Predictions of a model fitted to DFT for real and hypothetical materials:

Formula  Symmetry  Method  Remark  Result
a-Si0.53B0.47O1.49N0.18  -  ML-r2SCAN+rVV10  a learned potential made the glass  mass per unit volume 2.09 g/cc
Hg0.0625Zn0.9375Se0.1875Te0.8125/In0.625Ga0.375As on GaSb(001)  -  ML-HSE06+SOC  this method failed a lab check  valence band step from In0.625Ga0.375As to Hg0.0625Zn0.9375Se0.1875Te0.8125 -0.22 eV
ZrBaSe3  Pnma  ML-DD-r2SCANH with spin-orbit coupling  -  estimated bandgap energy 1.06 eV
amorphous SiO2–HfO2 dielectric stack incorporating a layer of Dy–Ge–O with cation fractions of 75% Dy and 25% Ge  -  ML-r²SCAN  a learned potential made the glass; this method failed a lab check; the HfO2 is largely crystalline  threshold voltage shift -0.312 V
kesterite-type Cu2ZnGeTe4(001) on hexagonal Al5C3N(0001)  -  ML-r2SCAN+rVV10  this method failed a lab check  work of separation 0.68 J m-2
MnTl2Na2O6  C2/m  ML-HSE06  -  high-frequency dielectric constant 4.55
Nb3Y on amorphous SiO2  -  ML-r²SCAN  a learned potential made the glass  unrelaxed W_ad 2.71 J m-2
a-S52As41Ga7  -  an ML model of a learned potential  -  density (d) 3.29 g/cc